ML-r²SCAN+rVV10 gives R-3c Ti2O3(0001) on Fm-3m SrCl2(111) (remark: this method failed a lab check) a work of separation of 0.76 J/m².
ML-r²SCAN+rVV10 predicts that a film of CaF2(111) [Fm-3m] on SrSiO3(100) [C2/c], lattice match 2 (remark: this method failed a lab check) has a work of separation of 0.57 J/m².
ML-r²SCAN+rVV10 gives a film of B6P(10-11) [R-3m] on GeSb2Te4(0001) [R-3m] (remark: this method failed a lab check) a work of separation of 1.04 J/m².
ML-r²SCAN+rVV10 gives a film of SrMg(100) [Pm-3m] on SrMg2N2(0001) [P-3m1] (remark: this method failed a lab check) a work of separation of 1.09 J/m².
ML-r²SCAN+rVV10 predicts that I4/mmm Gd2BiO2(101) on Cc Cu2SiS3(010) (remark: this method failed a lab check) has a work of separation of 1.15 J/m².
ML-r²SCAN+rVV10 gives a film of W(110) [Im-3m] on BaHfN2(001) [P4/nmm] (remark: this method failed a lab check) a work of separation of 0.91 J/m².
ML-r²SCAN+rVV10 predicts that a film of LaCuO2(01-12) [R-3m] on Ni3Se2(10-11) [R32] (remark: this method failed a lab check) has a work of separation of 0.80 J/m².
ML-r²SCAN+rVV10 predicts that P42/mnm MnF2(100) on R-3m Ba3As2O8(01-12) (remark: this method failed a lab check) has a work of separation of 0.91 J/m².
ML-r²SCAN+rVV10 gives a film of Cd2GeAs4(100) [Pnma] on ZrO2(001) [P42/nmc] (remark: this method failed a lab check) a work of separation of 0.52 J/m².
ML-r²SCAN+rVV10 gives a film of Ag2O3(010) [Fdd2] on FeAs2(101) [Pnnm] (remark: this method failed a lab check) a work of separation of 4.50 J/m².
ML-r²SCAN+rVV10 predicts that a film of Ti3SiC2(0001) [P63/mmc] on HoTl(110) [Pm-3m] (remark: this method failed a lab check) has a work of separation of 3.08 J/m².
ML-r²SCAN+rVV10 predicts that a film of NbIr3(111) [Pm-3m] on MoO2(100) [P42/mnm], lattice match 2 (remark: this method failed a lab check) has a work of separation of 2.64 J/m².
ML-r²SCAN+rVV10 predicts that a film of DyH2(110) [Fm-3m] on Ba2ZrO4(001) [I4/mmm] (remark: this method failed a lab check) has a work of separation of 1.11 J/m².
ML-r²SCAN+rVV10 gives a film of ZrOS(110) [P213] on CdCN2(01-12) [R-3m] (remark: this method failed a lab check) a work of separation of 0.98 J/m².
ML-r²SCAN+rVV10 gives Fm-3m LaMg3(100) on F-43m InP(110) (remark: this method failed a lab check) a work of separation of 1.83 J/m².
ML-r²SCAN+rVV10 predicts that a film of BiOI(001) [P4/nmm] on BaWO4(101) [I41/a] (remark: this method failed a lab check) has a work of separation of 0.23 J/m².
ML-r²SCAN+rVV10 predicts that a film of Hf3Te2(001) [I4/mmm] on MgSb2O6(100) [P42/mnm] (remark: this method failed a lab check) has a work of separation of 0.50 J/m².
ML-r²SCAN+rVV10 predicts that a film of YZn(110) [Pm-3m] on NbB2(10-11) [P6/mmm] (remark: this method failed a lab check) has a work of separation of 2.91 J/m².
ML-r²SCAN+rVV10 predicts that a film of Nd2O2Se(01-11) [P-3m1] on SiC2N4(100) [Pn-3m] (remark: this method failed a lab check) has a work of separation of 1.06 J/m².
ML-r²SCAN+rVV10 gives a film of ZrTe2(0001) [P-3m1] on CaNb2O4(010) [Pbcm] (remark: this method failed a lab check) a work of separation of 1.02 J/m².
ML-r²SCAN+rVV10 predicts that Fm-3m Cu(100) on R-3c Ga2O3(0001) (remark: this method failed a lab check) has a work of separation of 1.45 J/m².
ML-r²SCAN+rVV10 gives a film of Mo(110) [Im-3m] on La2O3(0001) [P-3m1] (remark: this method failed a lab check) a work of separation of 1.64 J/m².
ML-r²SCAN+rVV10 gives P63/mmc Zr2InN(0001) on Fm-3m Au(110) (remark: this method failed a lab check) a work of separation of 4.33 J/m².
ML-r²SCAN+rVV10 gives a film of AuI(001) [P42/ncm] on CoSi(111) [P213] (remark: this method failed a lab check) a work of separation of 0.86 J/m².